| Compound | Space group | System | Functional | Remark | Result |
|---|---|---|---|---|---|
| Sn(100) on Si-ended W₅Si₃(110) (W5Si3 structure) | - | - | ML-r2SCAN+rVV10 | this method failed a lab check | work of separation 1.44 J/m² |
| Cs₂NaNbS₄ | #70 | evaluated at temperature T = 300 K | ML-r2SCAN+rVV10 | - | isotopically pure lattice thermal conductivity 0.44 W/(m K) |
| LaScO₃/NaSbO₃ on SrTiO₃(001) | - | - | an ML model of a dielectric-dependent hybrid + spin-orbit coupling | this method failed a lab check | electron barrier from the first layer into the second -3.73 eV |
| C₈H₉IO₂ | #36 | C vacancy, in the growth limit that most favours this defect | ML-r2SCAN with HSE06 band edges | further charges may be stable | formation energy with Fermi level in mid gap 0.63 eV |
| Re₃Zn–a-ZrO₂ interface | - | - | ML-DFT (r2SCAN) | a learned potential made the glass; this method failed a lab check | effective work function 4.09 eV |
| AlAsO3 | P-43m | carriers: both | ML-HSE06 with spin-orbit coupling where it matters, averaged at 300 K, over all directions | - | mean hole mass in HSE06 4.1 mₑ |
| Y₆Zn₅Si | #65 | - | ML-DFT (r2SCAN) | - | plasma frequency 2.74 eV |
| Rh | - | single ruthenium impurity atom | ML-DFT (r2SCAN) | - | heat of solution from its element 0.11 eV |
| NaCd₂AlS₄ | #121 | evaluated at temperature T = 300 K | ML-DFT (r2SCAN) | - | isotopically pure lattice thermal conductivity 3.6 W/(m K) |
| GaAs₀.₁₈₇₅P₀.₈₁₂₅/AlP on In₀.₅Al₀.₅As(001) | - | - | ML-HSE06 + spin-orbit coupling | this method failed a lab check | electron barrier from the first layer into the second -0.16 eV |
| Si₀.₇₅Ge₀.₂₅/Si₀.₅₉₃₇₅Ge₀.₄₀₆₂₅ on Ge(001) | - | - | ML-HSE06 + spin-orbit coupling | this method failed a lab check | hole barrier from the first layer into the second -0.08 eV |
| melt-quenched amorphous Te-P-Si-O (cation ratio Te:P:Si = 55:32:13) | - | - | ML-r2SCAN+rVV10 | a learned potential made the glass | Young's modulus 50.8 GPa |
| Fm3̄m Au(111) deposited on F4̄3m GaP(110) | - | - | ML-r2SCAN+rVV10 | this method failed a lab check | work of separation 1.33 J/m² |
| amorphous SiO₂/HfO₂ stack with an oxide layer whose cations are 75% titanium and 25% aluminum | - | - | ML-DFT (r2SCAN) | a learned potential made the glass; this method failed a lab check; the HfO2 is largely crystalline | threshold shift 0.006 V |
| NpH2I | R-3m | - | ML-r2SCAN+rVV10 | - | formation energy -0.89 eV per atom |
| (Ge₃H₆O)(Br₂) | #15 | - | ML-r2SCAN+rVV10 | - | electron effective mass 0.72 electron masses |
| Fe₈Co | #139 | - | ML-DFT-PBEsol | - | phonon-limited resistivity at 300 K 7.9 μΩ cm |
| CuNi5O6 | C2/m | (10-1) surface, from the bulk band edges | ML-hybrid DFT (HSE06) | - | ionization energy 5.37 eV |
| Ti | P63/mmc | dilute Ag solute | ML-DFT (r2SCAN) | - | heat of solution from its element 0.43 eV |
| Ta₃C₂H | #160 | - | ML-DFT (r2SCAN) | - | estimated band gap 0.00 eV |
| AlSnGe₂O₆ | #148 | - | ML-r2SCAN+rVV10 | - | bulk modulus 91 GPa |
| CuInP₂Se₆ | #148 | interchange of one P atom and one In atom, charge: 0 | ML-DFT (r2SCAN) | - | energy to exchange two nearby atoms 1.71 eV |
| Re(0001) on NaTaO₃(010) (orthorhombic perovskite structure) | - | - | ML-r2SCAN+rVV10 with HSE06 band edges | - | electron barrier 0.34 eV |
| Co(VO)₂(PO₄)₂ | #14 | evaluated at temperature T = 300 K | ML-r2SCAN+U | - | isotopically pure lattice thermal conductivity 4.7 W/(m K) |
| P63/mcm Ti5Si3(10-10) on P-421m BaSe3(100) | - | - | ML-r2SCAN+rVV10 with HSE06 band edges | this method failed a lab check | electron barrier 0.98 eV |
| Zr₆FeAl₂/AlSb(001) metal-semiconductor junction | - | - | ML-r2SCAN with HSE06 band edges | this method failed a lab check | electron barrier 0.84 eV |
| AlSiCN | #156 | - | ML-DFT (r2SCAN) | - | electron effective mass 0.45 electron masses |
| Tl12As | Im-3 | (211) surface | an ML model of the study of adsorption in HSE06 (starting from r2SCAN's structures) | - | adsorption energy of O by HSE06 1.08 eV |
| La₂Sb/AlSb(001) metal-semiconductor junction | - | - | ML-r2SCAN with HSE06 band edges | this method failed a lab check | electron barrier 0.55 eV |
| HgScHfO₄ | #26 | - | ML-r2SCAN, quasi-harmonic to first order | - | mean linear thermal expansion at 300 K by r2SCAN 6.2 10⁻⁶/K |
| CaCu4O10 | Pmm2 | Ca and Cu on each other's sites, charge: 0 | ML-r2SCAN+U | - | energy to exchange two nearby atoms 1.75 eV |
| NiV₂S₄ | #12 | - | ML-vdW-DF3-opt2 | - | formation energy -0.93 eV per atom |